ML estimates for real and hypothetical materials.

formula	symmetry	theory	compression modulus [GPa]
Ba2CoO7Sn2	Pm, monoclinic	ML-r²SCAN+U	140
F6Pb3Sr	P2_1/c, monoclinic	ML-r²SCAN+U	45.0